Estimates, from a fitted model

Columns: ML-estimated lattice thermal conductivity [W m⁻¹ K⁻¹]; ML-estimated Debye temperature [K]; ML-estimated melting point [kelvins]
Ta₂Fe₃O₈ (tantalum iron oxide): 4.89 410 1809
KSrP (potassium strontium phosphide): 1.79 250 1335
In0.6SnSb1.4Te4: 0.468 160 782
InGaBi2: 2.73 160 534
Ta₀.₇₆₁₄S₀.₀₄₈₆CoSb: 2.68 320 1603
CdScSiP₃: 5.1 360 1422
LaTe₃ZnAg: 0.76 180 1276
CuNiTe₃ (copper nickel telluride): 2.63 210 938
Fe₃Co₂Se₄ (iron cobalt selenide): 4.15 250 1151
AlPtSi: 9.3 310 1485
Ce₀.₉₁Co₄As₈.₃₇₉P₃.₅₉₁: 7.1 440 1350
CeInSe₃ (cerium indium selenide): 1.22 210 1384
AlBiSe (aluminum bismuth selenide): 3.21 160 1023
MgHg₂Zn₀.₇Cd₀.₃Te₄: 0.70 160 1032
intermetallic CeGa₃Pt₀.₁₂Pd₁.₈₈: 3.14 290 1504
SrZr₃Sb₄ (strontium zirconium antimonide): 3.87 260 1936